These calculated values have been blurred a little, so none is exact.

Approximate HSE06 puts the binding energy of the complex (positive = bound) for neutral defects for the vacancy–vacancy complex (Vac_Mo–Vac_Mo) in 2H-MoS2 (P63/mmc, no. 194) (remark: v_Mo–v_Mo can rearrange into a lower defect) at 2.9 eV.
In the case of Al on In's site next to Mg on In's site in bixbyite In2O3 (Ia-3), the binding energy of the complex (positive = bound) for neutral defects from approximate HSE06 is 0.27 eV.
The approximate r2SCAN prediction for the E(impurity at interface) − E(impurity in bulk Si) of substitutional Pb on Ge or Si sites at the Ge/Si(001) interface (1.69 x 10^14 cm^-2) is about -0.12 eV.
With the approximate r2SCAN functional, the metastable (-1/-2) double acceptor level above the valence band for the scandium–copper complex (Sc_Hf–Cu_i) in baddeleyite-type HfO2 works out to 4.5 eV.
Entry for Se_Ge at the GaAs/Ge(001) heterointerface (1.55 x 10^14 cm^-2): approximate r2SCAN E(impurity at interface) − E(impurity in bulk Ge) = about -0.44 eV.
Within approximate r2SCAN+rVV10 with HSE06 band edges, the barrier height for electrons going from In2O3 to ZnAl2S4 for ZnAl2S4(100) (Fd-3m)/In2O3(100) (Ia-3) comes to 2.19 eV.
Here the maximum E_saddle among steps that move the dopant for migration of the Sr_Zr–Vac_Zr pair in ZrO2 (P21/c, no. 14, monoclinic, 6- charge state) (remark: The guest and the vacancy have formal charges of one sign, so they may repel, and be kept together only by the definition) is given by approximate HSE06 as 2.07 eV.
